Properties predicted by machine learning (not simulated directly)

| Crystal | Space group | Case | Theory | Remark | Result |
|---|---|---|---|---|---|
| YAl4Zn5Pd2(11-21) | P6/mmm | - | ML-r2SCAN | - | work function 4.2 eV |
| CsGdCuO3 | R-3m | - | ML-r²SCAN+U | - | shear modulus 33 GPa |
| FeW7Se15S | Cm | - | ML-r²SCAN+rVV10 | - | predicted band gap 0.1 eV |
| Ca10Pb4C3 | I4/mmm | - | ML-r2SCAN | - | plasma frequency 2.5 eV |
| Ta3Tl/a-Al2O3 stack | - | - | ML-r2SCAN | a learned potential made the glass; this method failed a lab check | effective work function 4.0 eV |
| Cu(111) on SiO2(0001) (quartz structure) | - | - | ML-r²SCAN+rVV10 with HSE06 band edges | - | electron barrier 2.6 eV |
| Se74Ga19Ge7 glass | - | - | ML-r2SCAN | a learned potential made the glass | static dielectric constant 11 |
| Pr8Y2MgTe6Se5 | I-4 | - | ML-r2SCAN | - | formation energy -1.8 eV per atom |
| SrO–SiO2–Ta2O5 glass (53.1 mol% SrO, 33.9 mol% SiO2, 13 mol% Ta2O5) | - | - | an ML model of a learned potential | - | density 4.8 g/cm³ |
| La3AlCrS7 | P2_1 | at 300 K | ML-r2SCAN | - | isotopically pure lattice thermal conductivity 1.0 W/(m K) |
| NiAl(110) on Re-ended ReB2(0001) (rhenium diboride structure) | - | - | ML-r²SCAN+rVV10 | this method failed a lab check | work of separation 4.3 J/m² |
| Zr2AlAgTe4O14 | Pma2 | - | ML-r2SCAN | - | static dielectric constant 22 |